Estimates for ideal, clean interfaces

cubic V₃Sb(111)/monoclinic CuAl(001) stack | ML-predicted r2SCAN+rVV10 | W_sep 3.3 J m⁻²
tetragonal Ta₅Si₃(110)/monoclinic Nb₂Se₃(101̄) stack | ML-predicted r2SCAN+rVV10 | W_sep 2 J m⁻²
HfO₂(011) (Pbca)/columbite MgNb₂O₆(100) stack | ML-predicted r2SCAN+rVV10 | W_sep 2.2 J m⁻²
Fm-3m Al(111) on Pnma SnSe(100) | ML-predicted r2SCAN+rVV10 (remark: this method failed a lab check: work of separation) | W_sep 0.6 J m⁻²
cubic Co₂MnSi(111)/hcp Lu(101̄0) stack | ML-predicted r2SCAN+rVV10 | W_sep 4.1 J m⁻²
hexagonal Mg(101̄1)/chalcopyrite MgGeAs₂(100) stack | ML-predicted r2SCAN+rVV10 (remark: this method failed a lab check: work of separation) | W_sep 1.4 J m⁻²
hexagonal GaN(112̄0)/orthorhombic Ag₂O₃(010) stack | ML-predicted r2SCAN+rVV10 | W_sep 2.7 J m⁻²
rock-salt ErAs(100)/hexagonal Ta₂GaC(0001) stack | ML-predicted r2SCAN+rVV10 | W_sep 2.7 J m⁻²
I4/mmm NbPd3(001) on I-43d Y2C3(100) | ML-predicted r2SCAN+rVV10 | W_sep 2.9 J m⁻²
β-Ta₂N(101̄0)/orthorhombic Ru₂Si(010) stack | ML-predicted r2SCAN+rVV10 | W_sep 4.4 J m⁻²
Fm-3m CaSe(100) on P63/mmc YCuO2(11-22) | ML-predicted r2SCAN+rVV10 | W_sep 0.9 J m⁻²
cubic ScSe(100)/cubic ZnSe(110) stack | ML-predicted r2SCAN+rVV10 (remark: this method failed a lab check: work of separation) | W_sep 0.6 J m⁻²